Formula & Space group & System & Method & Remark & Result \\
\hline
In$_5$PtMn$_8$ & I-4 & - & ML-r²SCAN & - & interband part of Im ε(ω) at a photon energy of 2 eV 20.0 \\
αII-VO$_5$P & - & Si substitutional on vanadium, at the defect's most favorable μ limit & ML-r2SCAN+rVV10 with HSE06 band edges & further charges may be stable & defect formation energy ΔH$_D$,q (q = +2, E$_F$ = E$_V$) 1.26 eV \\
ReCs$_2$O$_3$Cl$_3$ & Pnma & - & ML-r2SCAN + spin-orbit coupling & - & r²SCAN energy gap with spin-orbit interaction 2.40 eV \\
Gd2Mg2W2O11 & Pna21 & - & ML-r²SCAN & - & estimated V(dE_g/dV) -1.08 eV \\
SrBeGe & Pnma & Ge vacancy, in the growth that favours it most & ML-r2SCAN with HSE06 band edges & further charges may be stable & defect formation energy ΔH$_D$,q (q = +2, E$_F$ = E$_V$) 1.50 eV \\
MgBa$_2$O$_3$ & Fddd & T = 300 K & ML-r²SCAN & - & thermal diffusivity of the lattice 0.89 mm²/s \\
MgCr3Pd12 & P2221 & - & ML-r²SCAN & - & cohesive energy with SOC 4.11 eV/atom \\
Sr$_2$Au$_3$Sb$_5$ & Ibam & - & ML-r²SCAN & - & density 8.33 g cm⁻³ \\
Zr2FePtSn2 & I-42d & at 300 K & ML-r²SCAN & - & median mean free path of heat carriers 62 nm \\
MgLaB$_3$Se$_7$ & Cmme & - & ML-r²SCAN & - & non-SOC r2SCAN band gap 1.86 eV \\
Zn$_4$Ni$_4$CoMn$_4$Li$_3$ & P-43m & - & ML-r²SCAN & - & largest atomic magnetic moment 3.71 μ_B \\
PtNiLa$_2$Si$_4$ & Amm2 & - & ML-r²SCAN & - & ρ·λ 18.2 ×10⁻¹⁶ Ω m² \\
SnAl$_2$Ga$_3$Lu$_3$O$_{14}$ & P321 & - & ML-r²SCAN & - & vibrational contribution to the free energy at 50 K 71.0 meV per atom \\
CrTiB$_4$ & R-3m & - & ML-r²SCAN & - & Poisson's ratio σ 0.138 \\
AuAgIn$_6$Zn$_8$Ca$_4$ & Ima2 & - & ML-r²SCAN & - & reflectivity at 450 nm 63.6 % \\
In$_3$PdSr & I4mm & - & ML-r²SCAN & - & total solar absorptance of an opaque surface 32.6 % \\
IrNi$_9$Al$_3$Mg$_3$Hf$_2$ & Immm & - & ML-r²SCAN & - & ε$_2$ at 633 nm 17.0 \\
ZnAsCuSn & F-43m & - & ML-r²SCAN & - & interband part of Im ε(ω) at a photon energy of 1.25 eV 17.9 \\
W3Te2Se4 & P3m1 & - & ML-r2SCAN shifted to the HSE06 gap + spin-orbit coupling & - & direct absorption coefficient at 589 nm 17.9 per μm \\
Cd$_2$SrRb$_3$Br$_9$ & P-3m1 & - & ML-r²SCAN & - & non-SOC r2SCAN band gap 2.70 eV \\
AlTi$_2$La$_6$S$_6$ & Cmcm & - & ML-r²SCAN & - & second-order elastic constant C$_{11}$ 128 GPa \\
Mo$_3$Ni$_{13}$ & Amm2 & - & ML-r²SCAN & - & luminous transmittance T$_{lum}$ for a 10 nm thin film 10.9 % \\
NiAgF$_5$ & C2/m & - & ML-r2SCAN+U shifted to the HSE06 gap & - & Δn(589 nm) 1.75 \\
Ge4Ni6Tb & R-3m, no. 166 & - & ML-r²SCAN & - & interband part of Im ε(ω) at a photon energy of 1.25 eV 20.7 \\